To the reader: each result here is what a machine-learned model estimates the named functional would give, not a calculation or measurement. Some random noise has been added.

Modelling substitutional Be at the interface between Ir (fcc) and SiGe(110) (remark: an idealized interface) with estimated r2SCAN, one finds that the interfacial dopant segregation energy is -1.58 eV.
The estimated HSE06 association energy for neutral pair from neutral constituents (positive = bound) for Si on As's site next to interstitial C in cubic BAs (F-43m) is 1.8 eV.
With the estimated r2SCAN functional, the segregation energy (energy change on moving the dopant from inside the semiconductor to its most stable interface site) for the Tl (hcp)/Ge(110) interface with a single S atom replacing Ge (remark: an idealized interface) works out to -2.42 eV.
Within the estimated HSE06 approximation, the trapping energy (energy released when the neutral cluster binds one more neutral interstitial) for the defect in diamond cubic Si (Fd-3m) made by adding interstitial W to a dopant-vacancy complex of composition CV takes the value about 4.1 eV.
Result for Te substituting for Si where Zr5Pb3 meets Si(100) (remark: an idealized interface), estimated r2SCAN level, interface segregation energy (referenced to the dopant inside the semiconductor, negative if the best interface site attracts it): -2.0 eV.
This section concerns the complex formed by Al in an interstitial position and vanadium in an interstitial position in GaN, whose E_bind (neutral defects, energy released on pairing) in estimated HSE06 is 0.6 eV.
If you need the best-site segregation energy for interstitial Ni at an interface site in the RhGe/Ge(100) stack (remark: an idealized interface), estimated r2SCAN gives -2.3 eV.
